A fitted model's guesses for possibly hypothetical materials (not calculations):

[ML-r2SCAN+U] SrNi(SeO4)2 (space group R-3): electron band mass = 0.5 m_0
[ML-r2SCAN+rVV10] Sc2Cd3In4Se12 (space group P-1): electron band mass = 0.23 m_0
[ML-DFT (r2SCAN)] Ba5Bi2OTe (space group P4/mmm): electron band mass = 0.28 m_0
[ML-r2SCAN+rVV10] Sr3SnS4 (space group I4/mmm): electron band mass = 0.22 m_0
[ML-r2SCAN+rVV10] RbCu2Cl3 (space group Cmcm): electron band mass = 0.4 m_0
[ML-DFT (r2SCAN)] Ba2SrLiTi2SbS9 (space group P-1): electron band mass = 3 m_0
[ML-r2SCAN+rVV10] Rb5In6Ga4Ag5Te20 (space group P2_1/m): electron band mass = 0.3 m_0
[ML-DFT (r2SCAN)] YAgTe2O8 (space group I-4m2): electron band mass = 0.4 m_0
[ML-r2SCAN+rVV10] MgHg2Cd2Te5 (space group I-4m2): electron band mass = 0.07 m_0
[ML-DFT (r2SCAN)] PdMn2O6 (space group P-31m): electron band mass = 1.5 m_0
[ML-r2SCAN, without spin-orbit coupling, over all directions] Sr2TeH2 (space group I4/mmm): electron band mass = 0.5 m_0
[ML-DFT (r2SCAN)] Tl4Nb2S11 (space group C2): electron band mass = 2.1 m_0
[ML-DFT (r2SCAN)] SrAc2H4Se2 (space group I4/mmm): electron band mass = 0.5 m_0
[ML-HSE06 with spin-orbit coupling where it matters, over all directions] K2Zn3S4 (space group Ibam): electron band mass = 0.3 m_0
[ML-r2SCAN+rVV10] CsRe3Se4Br2 (space group P2_1/c): electron band mass = 2.1 m_0
[ML-DFT (r2SCAN)] Y2Cd2GaBO8 (space group I4mm): electron band mass = 0.4 m_0
[ML-r2SCAN+rVV10] LiFO4·3H2O (space group P6_3mc): electron band mass = 3 m_0
[ML-HSE06 with spin-orbit coupling where it matters, over all directions] C4H10Bi (space group P21212), carriers: electrons: electron band mass = 0.9 m_0
[ML-DFT (r2SCAN)] Ba7W4O19 (space group C2/m): electron band mass = 1.9 m_0
[ML-DFT (r2SCAN)] TlRh5S8 (space group C2/m): electron band mass = 1.2 m_0
[ML-r2SCAN+U+rVV10] K3Rb3Na6Mn2Cl16 (space group P2_1): electron band mass = 1.1 m_0
[ML-r2SCAN+rVV10] Tl4USe4 (space group C2/m): electron band mass = 4 m_0
[ML-DFT (r2SCAN)] Na2Sc(CO3)(VO4) (space group P21/m): electron band mass = 8 m_0
[ML-r2SCAN+rVV10] Al3Cu15Te8S4 (space group P-1): electron band mass = 0.4 m_0
[ML-r2SCAN+rVV10] Sr2CaHgMo4O16 (space group P-4): electron band mass = 2.4 m_0
[ML-HSE06 with spin-orbit coupling where it matters, over all directions] BaSi2O5 (space group Cmce): electron band mass = 0.5 m_0
[ML-r2SCAN+rVV10] AgNa2(SH)3 (space group P2_1/m): electron band mass = 0.4 m_0
[ML-r2SCAN+rVV10] Ra2SrSe3 (space group P-3m1): electron band mass = 0.4 m_0
[ML-r2SCAN+rVV10] Si13H10NO2P (space group C2): electron band mass = 1.3 m_0
[ML-r2SCAN+rVV10] Rb2MgGeO4 (space group I-42m): electron band mass = 0.4 m_0
[ML-DFT (r2SCAN)] Y17Sc4Si9N33 (space group F-43m): electron band mass = 0.8 m_0
[ML-r2SCAN+U] CoNbF6 (space group P1): electron band mass = 23 m_0